Estimates for ideal, clean interfaces

NiSi$_2$(111) (Fm$\bar{3}$m)/Bi$_2$Te$_2$S(0001) (R$\bar{3}$m) stack by ML-predicted r2SCAN+rVV10 (remark: this method failed a lab check: work of separation) => ideal work of separation (W$_{sep}$) 0.42 J/m2
Os(0001) (P6$_3$/mmc)/KYS$_2$(10$\bar{1}$4) (R$\bar{3}$m) stack by ML-predicted r2SCAN+rVV10 (remark: this method failed a lab check: work of separation) => ideal work of separation (W$_{sep}$) 1.3 J/m2
CuAu$_3$(111) (Pm$\bar{3}$m)/DyH$_2$(111) (Fm$\bar{3}$m) stack by ML-predicted r2SCAN+rVV10 => ideal work of separation (W$_{sep}$) 2.3 J/m2
NiB(010) (Cmcm)/NdB$_6$(111) (Pm$\bar{3}$m) stack by ML-predicted r2SCAN+rVV10 => ideal work of separation (W$_{sep}$) 2.13 J/m2
Pd$_4$S(100) (P$\bar{4}$2$_1$c)/SiO$_2$(101) (P4$_1$2$_1$2) stack by ML-predicted r2SCAN+rVV10 (remark: this method failed a lab check: work of separation) => ideal work of separation (W$_{sep}$) 2.15 J/m2
MoC(10$\bar{1}$0) (P$\bar{6}$m2)/BaCu$_2$S$_2$(001) (Pnma) stack by ML-predicted r2SCAN+rVV10 (remark: this method failed a lab check: work of separation) => ideal work of separation (W$_{sep}$) 2.02 J/m2
P4mm BaTiO3(110) on P-4m2 AlInP2(100) [zincblende (110)] by ML-predicted r2SCAN+rVV10 => ideal work of separation (W$_{sep}$) 1.75 J/m2
Mo$_3$B$_2$(110) (P4/mbm)/TbAs(100) (Fm$\bar{3}$m) stack by ML-predicted r2SCAN+rVV10 => ideal work of separation (W$_{sep}$) 2.72 J/m2
F-43m BN(110) on P63/mmc Sc2O2S(0001) by ML-predicted r2SCAN+rVV10 => ideal work of separation (W$_{sep}$) 0.8 J/m2
TaN(10$\bar{1}$1) (P$\bar{6}$2m)/NiGe(001) (Pnma) stack by ML-predicted r2SCAN+rVV10 => ideal work of separation (W$_{sep}$) 2.51 J/m2
Zr(0001)/TiSi$_2$(111) (C54 type) by ML-predicted r2SCAN+rVV10 (remark: this method has passed no lab check, and failed one on pairs that react) => separation work 3.71 J/m2
I4/mmm TiGa3(112) on I41/a SrMoO4(101) by ML-predicted r2SCAN+rVV10 (remark: this method failed a lab check: work of separation) => ideal work of separation (W$_{sep}$) 0.66 J/m2
KO(110) (Cmce)/Ba$_2$MgWO$_6$(110) (Fm$\bar{3}$m) stack by ML-predicted r2SCAN+rVV10 => ideal work of separation (W$_{sep}$) 0.8 J/m2
NbN(10$\bar{1}$0) (P$\bar{6}$m2)/Pr$_2$O$_3$(100) (Ia$\bar{3}$) stack by ML-predicted r2SCAN+rVV10 (remark: this method failed a lab check: work of separation) => ideal work of separation (W$_{sep}$) 1.27 J/m2
Pnnm CrB4(100) on P-4m2 AlGaAs2(001) [zincblende (100)] by ML-predicted r2SCAN+rVV10 (remark: this method failed a lab check: work of separation) => ideal work of separation (W$_{sep}$) 3.16 J/m2
PbF$_2$(110) (Fm$\bar{3}$m)/AlSb(110) (F$\bar{4}$3m) stack by ML-predicted r2SCAN+rVV10 => ideal work of separation (W$_{sep}$) 1.17 J/m2
BaGeF$_6$(01$\bar{1}$2) (R$\bar{3}$m)/Rb$_2$SnCl$_6$(110) (Fm$\bar{3}$m) stack by ML-predicted r2SCAN+rVV10 => ideal work of separation (W$_{sep}$) 0.31 J/m2
TiN(100) (Fm$\bar{3}$m)/K$_3$OI(100) (Pm$\bar{3}$m) stack by ML-predicted r2SCAN+rVV10 (remark: this method failed a lab check: work of separation) => ideal work of separation (W$_{sep}$) 1.01 J/m2
MnPd(110) (P4/mmm)/Ir$_2$Si(001) (Pnma) stack by ML-predicted r2SCAN+rVV10 => ideal work of separation (W$_{sep}$) 3.6 J/m2
HfSe$_2$(0001) (P$\bar{3}$m1)/SrSe(100) (Fm$\bar{3}$m) stack by ML-predicted r2SCAN+rVV10 => ideal work of separation (W$_{sep}$) 0.35 J/m2
ZnSnP2(110)/LaCrO3(001) stack by ML-predicted r2SCAN+rVV10 => ideal work of separation (W$_{sep}$) 1.57 J/m2
P63/mcm Zr5Al3C(0001) on P63/mmc LaSeF(0001) by ML-predicted r2SCAN+rVV10 (remark: this method failed a lab check: work of separation) => ideal work of separation (W$_{sep}$) 1.82 J/m2
ZrRh$_3$(110) (Pm$\bar{3}$m)/MoO$_2$(100) (P2$_1$/c) stack by ML-predicted r2SCAN+rVV10 => ideal work of separation (W$_{sep}$) 2.3 J/m2
Nb$_4$N$_5$(100) (I4/m)/Hf$_3$AlN(010) (Cmcm) stack by ML-predicted r2SCAN+rVV10 => ideal work of separation (W$_{sep}$) 4.26 J/m2